Rough figures, taken from calculations and perturbed at random

Crystal	Symmetry	System	Method	Remark	Result
monoclinic ZrO2	P21/c	N on O's site next to Y on Zr's site	approximate HSE06 hybrid DFT	-	binding energy E_b (energy released on pairing) for N_O⁻ + Y_Zr⁻ -> (N_O-Y_Zr)²⁻ -0.57 eV
θ-aluminum oxide	C2/m	Caᵢ migration, q = +2	approximate r2SCAN meta-GGA	-	migration energy along [0 1 0] 0.79 eV
MgO	Fm-3m	Al on Mg's site next to a vacancy of Mg	approximate HSE06 hybrid DFT	-	binding energy E_b (energy released on pairing) for Al_Mg⁺ + V_Mg⁰ -> (Al_Mg-V_Mg)⁺ 0.6 eV
ZnTe	F-43m	Al on Zn's site next to a vacancy of Zn	approximate HSE06 hybrid DFT	-	binding energy E_b (energy released on pairing) for Fermi level in the middle of the gap 0.85 eV
β-silicon nitride	-	B_Si–Si_N	approximate HSE06 hybrid DFT	B_Si–Si_N can rearrange into a lower defect	binding energy E_b (energy released on pairing) for B_Si⁰ + Si_N²⁺ -> (B_Si-Si_N)²⁺ 3.62 eV
carbon	Fd3̄m	As_C–Sn_C	approximate HSE06 hybrid DFT	As_C–Sn_C(+1) may not be converged	binding energy E_b (energy released on pairing) for As_C⁺ + Sn_C⁰ -> (As_C-Sn_C)⁺ -2.72 eV
silicon	-	Mnᵢ migration, q = 0, unpaired electrons: 3	approximate r2SCAN meta-GGA	The lowest form's or the saddle's largest moves, in the smaller cell and then in HSE06, add up to over 0.8 Å, so HSE06's value is less sure	migration barrier in all three dimensions 1.12 eV
hafnia	Pca2₁	C_O–Si_Hf	approximate HSE06 hybrid DFT	-	binding energy E_b (energy released on pairing) for C_O²⁺ + Si_Hf⁰ -> (C_O-Si_Hf)²⁺ 2.55 eV
4H-silicon carbide	-	B_C–Cl_C	approximate HSE06 hybrid DFT	-	binding energy E_b (energy released on pairing) for B_C⁻ + Cl_C⁰ -> (B_C-Cl_C)⁻ 0.1 eV
gallium arsenide	-	Be_Ga–Ga_As	approximate HSE06 hybrid DFT	-	(−/0) charge transition level above the VBM 0.49 eV
gallium nitride	-	Nᵢ–Nᵢ	approximate HSE06 hybrid DFT	-	binding energy E_b (energy released on pairing) for Nᵢ⁰ + Nᵢ⁰ -> (Nᵢ-Nᵢ)⁰ 1.86 eV
ordered Hf₀.₅Zr₀.₅O₂	Pc	W_Hf–Y_Zr, alloy with ordered site occupancy	approximate HSE06 hybrid DFT	some electrons of W_Hf–Y_Zr(-5) may be the host's own; some electrons of W_Hf(-4) may be the host's own	binding energy E_b (energy released on pairing) for W_Hf⁴⁻ + Y_Zr⁻ -> (W_Hf-Y_Zr)⁵⁻ -0.55 eV
wurtzite ZnO	P63mc	Cl on O's site next to Na on Zn's site	approximate HSE06 hybrid DFT	a level of Na_Zn may be missing	binding energy E_b (energy released on pairing) for Fermi level in the middle of the gap 0.7 eV
alpha-quartz SiO2	P3221	B on Si's site next to B on Si's site	approximate HSE06 hybrid DFT	-	binding energy E_b (energy released on pairing) for Fermi level at the conduction band minimum -1.71 eV
rutile germania	P4₂/mnm	N_O–Hᵢ	approximate HSE06 hybrid DFT	N_O–H_i(+4) may not be converged	(+/4+) charge transition level above the VBM 0.12 eV
zinc blende ZnS	F4̄3m	Zn-vacancy-assisted migration of Zn-site Al, q = -1	approximate r2SCAN meta-GGA	-	migration barrier in all three dimensions 1.1 eV
Y2O3	Ia-3	Fe migration by the interstitial mechanism, bixbyite, charge 0, unpaired electrons: 2	approximate r2SCAN meta-GGA	-	migration barrier in all three dimensions 0.92 eV
anatase (titanium dioxide)	-	N_O–Hᵢ	approximate HSE06 hybrid DFT	-	binding energy E_b (energy released on pairing) for neutral pair from neutral constituents 2.69 eV
aluminum nitride	-	Hf_Al	approximate HSE06 hybrid DFT	-	(−/0) charge transition level above the VBM 5.57 eV
tetragonal SrTiO3	I4/mcm	Al on Ti's site next to La on Sr's site	approximate HSE06 hybrid DFT	sensitive to the host's soft mode; the perfect host can distort, which the reference lacks	binding energy E_b (energy released on pairing) for Al_Ti⁻ + La_Sr⁺ -> (Al_Ti-La_Sr)⁰ -0.07 eV
2H-tungsten diselenide	P6₃/mmc	N_Se–N_Se	approximate HSE06 hybrid DFT	-	binding energy E_b (energy released on pairing) for neutral pair from neutral constituents 0.24 eV
IGZO	P2/m	Li_Zn–Hᵢ, alloy with ordered site occupancy	approximate HSE06 hybrid DFT	-	binding energy E_b (energy released on pairing) for Li_Zn⁰ + Hᵢ⁺ -> (Li_Zn-Hᵢ)⁺ 0.31 eV
tetragonal rutile tin dioxide	-	Al_Sn–Al_Sn	approximate HSE06 hybrid DFT	-	(0/+) charge transition level below the CBM 2.71 eV